# A fitted model's guesses for known or invented materials (not first-principles results)

With ML-r2SCAN meta-GGA, we obtain for TiSb$_2$ deposited on InGaP$_2$ (001) an interfacial energy per unit area (γ$_{int}$) of 0.70 J/m2.